Estimates from a network trained on simulations for possibly hypothetical materials (not simulated directly)

ML-r2SCAN+rVV10 with HSE06 band edges gives cubic CdS(110)/hexagonal MoTe2(0001) a valence band offset Ev(CdS) − Ev(MoTe2) of -1.23 eV. ML-r2SCAN+rVV10 with HSE06 band edges gives tetragonal ZnGeAs2(101)/cubic CsHgF3(110) a valence band offset Ev(ZnGeAs2) − Ev(CsHgF3) of 1.72 eV.